Output of a DFT surrogate for known or invented materials

When orthorhombic Pt6CoFe3Cd3U6 (I212121, #24) is calculated with ML-r²SCAN, the reflectance at 550 nm is 54.6 %. When hexagonal Ga2Pt3Y (P6/mmm, #191) is calculated with ML-r²SCAN, the volume-specific absorption cross-section σ_abs/V of a small sphere in H₂O (400–700 nm) is 20.2 μm²/μm³. We ran ML-r²SCAN on O2Rh3Pt3 (Amm2) and found that its reflectance at 450 nm is 57.8 %. We ran ML-r²SCAN on monoclinic PdCuSe4 (C2/m, #12) and found that its interband ε2 at 3 eV is 7.18.